At the ML-r²SCAN+rVV10 with HSE06 band edges level, monolayer arsenene/AuIn<sub>2</sub>(111) (remark: this method failed a lab check) shows a Φ<sub>Bn</sub> of 0.66 eV.
According to ML-r²SCAN, LaWBO<sub>6</sub> (space group P2<sub>1</sub>, monoclinic) has a shear modulus μ of 39.7 GPa.